Calculated results with some random noise added

Formula	Symmetry	Case	Theory	Remark	Result
β-Si3N4	-	titanium at a silicon site next to interstitial hydrogen	approximate HSE06	-	transition level for -1/-2 relative to the VBM 4.5 eV
c-Si	-	N on the Si sublattice and Al at a site normally held by Si on neighbouring sites	approximate HSE06	-	binding energy of the 0 complex 1.37 eV
α-GaN	-	calcium atom occupying a gallium site beside an arsenic atom occupying a nitrogen site	approximate HSE06	As_N–Ca_Ga can rearrange into a lower defect	binding energy (positive if they attract) (As_N(+1) + Ca_Ga(+1) → As_N–Ca_Ga(+2)) 0.87 eV
zinc-blende SiGe	-	substitutional carbon on the silicon sublattice beside substitutional arsenic on the silicon sublattice, an ordered alloy	approximate HSE06	As_Si–C_Si(+1) can rearrange into a lower defect; C_Si(0) can rearrange into a lower defect	binding energy evaluated at mid-gap 0.14 eV
BN	-	interstitial Al atoms in charge state +3, hexagonal	approximate HSE06	-	kinetic barrier to long-range diffusion (within the (0 0 1) plane) 0.97 eV
Ga2O3	C2/m	+2 state of mobile interstitial Mg, β-phase	approximate HSE06	-	long-range migration barrier (along [0 1 0]) 0.32 eV
Al2O3	-	Si interstitial carrying total charge 0, θ-phase	approximate r2SCAN	-	hopping barrier for long-range diffusion (along [0 1 0]) 0.47 eV
bixbyite In2O3	-	Hf_In-V_In complex	approximate HSE06	Hf_In–v_In(+2) can rearrange into a lower defect; the host may rearrange around Hf_In–v_In(+2); the host may rearrange around v_In(+1)	binding energy (positive if they attract) (Hf_In(+1) + v_In(+1) → Hf_In–v_In(+2)) 0.03 eV
low quartz (SiO2)	-	As at a Si site next to a vacant Si site	approximate HSE06	-	binding energy of the 0 complex 2.5 eV
monoclinic HfO2	-	S on O's site next to a vacancy of Hf	approximate HSE06	S_O–v_Hf(0) can rearrange into a lower defect; S_O–v_Hf can rearrange into a lower defect; v_Hf(-4) may not be converged	binding energy at E_F = mid-gap 3.97 eV
CuAu-type InGaAs2	-	Be_Ga-Te_As complex, an ordered alloy	approximate HSE06	-	binding energy (positive if they attract) (Be_Ga(-1) + Te_As(+1) → Be_Ga–Te_As(0)) 1.02 eV
monoclinic ZrO2	P21/c	Sr_Zr-Sr_Zr complex	approximate HSE06	the host may rearrange around Sr_Zr–Sr_Zr(0); the host may rearrange around Sr_Zr(0)	binding energy for all-neutral constituents 1.62 eV